Please note that all values here are machine-learned estimates of the indicated method's results, not actual calculations or measurements. Some random noise has been added.

Surrogate r2SCAN+rVV10 | the Cu(001)-on-N-ended TaN(0001) (tungsten carbide structure) interface carrying 2.9 atoms/nm² of F (remark: this method has passed no lab check, and failed one on pairs that react) | relaxed adhesion energy (work per area to split the interface, minimized over which surface keeps the impurity) | about 2.10 J/m2
In the surrogate r2SCAN description of Mo(110) in contact with rock salt-type ZrC(110) across an interface containing Cl impurities at 3.2e14 cm⁻² (remark: not checked against measurements), the interfacial work of separation (both surfaces relaxed, impurity retained by the one that binds it more strongly) is 2.21 J/m².
Surrogate HSE06 predicts the association energy (energy released on pairing, with all species neutral) for an extra C atom between lattice sites adjacent to one Co atom in an interstitial position in germanium to be 1.64 eV.
Checked the surrogate r2SCAN segregation energy (minimum dopant energy over interface sites minus its energy within the semiconductor) for Be on a host lattice site at the Si(111) face beneath a layer of MgPd (relaxed from COD 1538006) (remark: an idealized interface) and got -1.60 eV.
Turning to an interface between YSi (CrB type) and Ge(110) containing substitutional Bi on the Ge site (remark: an idealized interface), the surrogate r2SCAN dopant segregation energy (best interface site relative to the semiconductor interior, negative if the interface is preferred) amounts to about -1.25 eV.
Checked the surrogate HSE06 binding energy (energy released when two neutral defects form a neutral pair) for an interstitial Cu atom immediately neighbouring an interstitial Pd atom in silicon and got 0.7 eV.
Here the defect-pair binding energy for the Al interstitial paired with a single Ta interstitial at nearest-neighbour distance in SiGe (remark: all defects neutral) is given by surrogate HSE06 as 0.9 eV.
For a single Zn atom replacing Ge at the junction of NiGa and Ge(001) (remark: an idealized interface), the surrogate r2SCAN segregation energy per atom (most stable interface position minus a position inside the semiconductor) is -0.7 eV.
The surrogate HSE06 functional places the pairing energy (isolated neutral defects minus neutral pair, positive if bound) for the 1NN complex of Cd substituting for Zn with a single Mo atom replacing Zn in ZnO (P63mc) at about 0.8 eV.
[surrogate r2SCAN] The interface segregation energy for a single Hf interstitial at the plane of contact between PtSn (relaxed from COD 1539840) and Si(111) (remark: an idealized interface) is -2.8 eV.
With surrogate r2SCAN+rVV10, the separation energy per unit area (after relaxation, impurity kept on the side that minimizes the energy) for the Sb(0001)/Nb-ended NbB2(0001) (aluminium diboride structure) boundary decorated with 4.6 atoms of Cr per square nanometre (remark: this method has passed no lab check, and failed one on pairs that react) is 2.9 J/m².
The surrogate HSE06 functional places the binding energy (energy released when two neutral defects form a neutral pair) for the nearest-neighbour configuration of O on the Ge sublattice and an interstitial Ta atom in germanium at 3.30 eV.
